Surrogate-model predictions (not first-principles results):

formula & method & valence band lineup (film measured from the substrate) [eV] \\
\hline
LaVO4(010) [P2_1/c]/ScAlN2(010) [Pmc2_1] [wurtzite (10-10)] heterointerface & ML-r2SCAN+rVV10 with HSE06 band edges & -2.83 \\
HfZrO4(001) [P2_1] [ferroelectric hafnia (100)]/SrSb2O6(10-11) [P-31m] heterointerface, fit 2 & ML-r2SCAN+rVV10 with HSE06 band edges & 0.54 \\
LiF(100) [Fm-3m]/CaMg2Sb2(0001) [P-3m1] heterointerface & ML-r2SCAN+rVV10 with HSE06 band edges & -7.00 \\
ScNiSb(110) [F-43m]/SiO2(10-10) [P3_221] heterointerface & ML-r2SCAN+rVV10 with HSE06 band edges & 4.63 \\